Estimates, from a fitted model

For each compound: ML-estimated band gap energy [eV]; ML-estimated bulk modulus K [GPa]; ML-estimated volume per atom [Å³ per atom]; ML-estimated modulus of elasticity [GPa]
cesium manganese zinc bromide Cs2Mn0.15Zn0.85Br4, 4.73 12.1 38.5 14.7
lithium sodium fluoride Li0.8Na0.2F, 12.05 59 9.17 98
calcium zinc cadmium arsenide Ca2Zn0.75Cd0.25As2, 1.45 53 24.1 79
magnesium copper selenide MgCuSe2, 1.16 59 21.9 45.5
bismuth iodide Bi4I5, 0.43 16.3 40.5 19.4
CdAlAsS, 2.23 70 23.4 76
Li2SbGaTe4, 0.69 26.0 28.2 33.2
Cu2.07Ba1.06Ge0.817Sn0.043Si0.1Se4, 1.90 48.7 24.9 58
Tb3NaSiS7, 2.84 69 20.5 86
BaCdSe2, 2.29 40.5 29.9 51
HgP2H5CCl3, 3.47 11.4 16.54 14.1
AgRb2IBr2, 3.35 15.7 37.2 18.1
LiCd0.25Ca0.75BO3, 5.35 84 10.77 98
BaNa2Nb2Se11, 1.47 23.6 27.1 32.7
Rb2NbAg0.85Cu0.15S4, 2.60 18.6 29.4 21.3
lithium terbium antimonide Li3TbSb2, 0.50 45.3 21.2 79
Ag6CrGe3P7S22, 1.63 27.0 21.7 34.1
NaSmO2, 5.39 86 14.69 130
Cr0.0174Ir0.5626Rh0.36Se2, 0.58 112 18.93 112
cesium zinc chloride CsZnCl3 (space group P63/mmc), 6.37 13.7 30.0 17.2
tin molybdenum oxide Sn2MoO5, 2.28 36.8 15.64 60
DyCsGeS4, 3.20 25.4 27.5 35.2
CsNd0.9Gd0.1S2, 3.47 42.3 30.6 60
Sb0.59Eu1.41NiO4, 2.06 141 12.51 150